formula & symmetry & system & method & remark & result \\
\hline
CaTiSb & I4/mmm & - & ML-r2SCAN meta-GGA & - & modulus of elasticity in shear 37.1 GPa \\
rhombohedral CdIn2Ga2P4Se & R3m & temperature: 300 & ML-r2SCAN+rVV10 & - & r2SCAN-BTE orientationally averaged lattice thermal conductivity at 300 K in the isotopically pure limit 13.5 W/mK \\
(010) orthorhombic La2BiSe2 surface & Ibam & - & ML-r2SCAN+rVV10 & - & surface energy 0.61 J/m2 \\
In0.0625Al0.4375Ga0.5P–AlAs0.875P0.125 heterointerface on a (110) GaAs substrate & - & - & ML-HSE06 + spin-orbit coupling & this method failed a lab check & band offset CBM(second layer) − CBM(first layer) -0.02 eV \\
monoclinic Ag2CaHfTe3S & P2/c & neutral V_Ca defect, Ca-rich conditions & ML-r2SCAN+rVV10 & - & ΔEf 4.63 eV \\
tetragonal NaVF6 & P4_2/mcm & - & ML-r2SCAN meta-GGA & - & effective mass (holes) 8.5 m_e \\
(01-12) rhombohedral Rb2CaCr2O8 surface & R-3m & from the bulk band edges & ML-HSE06 hybrid DFT & - & ionization potential (IP) 7.79 eV \\
(011) orthorhombic scandium nitride surface & Immm & from the bulk band edges & ML-r2SCAN meta-GGA & - & ionization potential (IP) 3.34 eV \\
Tl2Ge2Te3 & C2/c & (100) surface & ML-r2SCAN+rVV10 & - & surface energy 0.27 J/m2 \\
(001) tetragonal Ti4SnAg11 surface & P4mm & - & ML-r2SCAN meta-GGA & - & surface energy 1.00 J/m2 \\
Nb4Ge2C & Pbam & - & ML-r2SCAN meta-GGA & - & modulus of elasticity in shear 103 GPa \\
(211) tetragonal NSiZr2 surface & P4_2/mmc & - & ML-r2SCAN meta-GGA & - & electron work function 3.31 eV \\
cubic CuGa & Pm-3m & pair of Ga_Cu and Cu_Ga antisite defects, charge: 0 & ML-r2SCAN meta-GGA & - & formation energy of a pair of neighbouring anti-site defects 0.62 eV \\
glassy Hf51H22Pd11C16 (mass density 2.290 g cm⁻³) & - & - & ML-r2SCAN+rVV10 & a learned potential made the glass & formation energy relative to the pure elements -0.50 eV/atom \\
Te2SO7 & Pmn21 & Cl on O's site & ML-r2SCAN+rVV10 with HSE06 band edges & further charges may be stable & acceptor level (0/−) above Ev 3.08 eV \\
tetragonal Ca2La3Fe2Nb2P2N7 & I4/mmm & - & ML-r2SCAN meta-GGA & - & estimated band gap 0.00 eV \\
Mg0.375Cd0.125Zn0.5O–Mg0.0625Cd0.1875Zn0.75O heterointerface on a (0001) Mg0.125Zn0.875O substrate & - & - & ML-HSE06 + spin-orbit coupling & this method failed a lab check & band offset CBM(second layer) − CBM(first layer) -0.54 eV \\
anti-bixbyite magnesium nitride & - & Si_N defect & ML-DD-RSH-CAM & further charges may be stable & acceptor level (0/−) above Ev 2.61 eV \\
ruthenium in rhodium at 600 K & - & - & ML-r2SCAN meta-GGA & - & segregation free energy at grain boundaries (ΔF_seg) -0.10 eV \\
tetragonal MnNi2Pt & P4/mmm & pair of Ni_Pt and Pt_Ni antisite defects, charge: 0 & ML-r2SCAN meta-GGA & - & formation energy of a pair of neighbouring anti-site defects 0.37 eV \\
(001) triclinic NiAl4CO9 surface & P-1 & - & ML-r2SCAN+U & - & ionization potential (IP) 7.02 eV \\
a-SiO2/a-HfO2 (oxide layer: 50% Pr + 50% Pm) & - & - & ML-r2SCAN meta-GGA & a learned potential made the glass; this method failed a lab check; the HfO2 is largely crystalline & shift in threshold voltage -0.596 V \\
Pd6InRe11 & Cm & (100) surface & ML-RPBE & - & RPBE adsorption energy of H -0.28 eV \\
CdVO3 & C2/c & - & ML-HSE06 hybrid DFT & - & electronic dielectric constant 4.73 \\
orthorhombic TiGeO4 & Cmmm & Ge_Ti defect, Δμ at the growth limit of lowest defect ΔHf & ML-r2SCAN with HSE06 band edges & further charges may be stable & formation energy (EF = Eg/2) 0.09 eV \\
tetragonal C14H10WN3O4 & P4/mbm & - & ML-r2SCAN+rVV10 & - & E_form -0.24 eV/atom \\
non-crystalline Ti50Ni33B17 & - & - & ML-r2SCAN meta-GGA & a learned potential made the glass & formation energy relative to the pure elements -0.31 eV/atom \\
Zn2Ga6CuNi10Sn & Fm-3m & - & ML-r2SCAN meta-GGA & - & unscreened plasma frequency 6.04 eV \\
Si3Mg in contact with ZrO2 & - & - & ML-r2SCAN meta-GGA & a learned potential made the glass; this method failed a lab check & WF_eff 3.62 eV \\
MgYAlSnO6 & Pc & (010) surface & ML-r2SCAN meta-GGA & - & ionization potential (IP) 6.44 eV \\
tetragonal BeGa2SiAs4 & I-4 & N_As defect & an ML model of the study of a defect (r2SCAN, against HSE06's band edges) & further charges may be stable & E_f(defect) at EF = (EV + EC)/2 for the most favorable chemical potentials 2.80 eV \\
rhombohedral Sr3V(GaTe3)3 & R-3 & evaluated at temperature T = 300 K & ML-r2SCAN+U & - & isotopically pure κph 0.50 W/mK \\